crystal  space group  theory  plasma frequency [eV]
tungsten platinum oxide W5Pt6O2  P-3m1  ML-r²SCAN  3.81
GdVOSe2  C2/m  ML-r²SCAN  0.53
Y-Sn-Zn compound Y4SnZn  P4/mmm  ML-r²SCAN  2.58
Sc-W-Cu compound Sc4WCu5  P4/mmm  ML-r²SCAN  4.30
barium platinum silicide BaPt2Si  Pnma  ML-r²SCAN  3.09
Y-Ga-Al compound Y2Ga2Al3  C2/m  ML-r²SCAN  4.03
CsRh14Te2  P4/mmm  ML-r²SCAN  3.77
CeTeSe2  R3m  ML-r²SCAN  2.39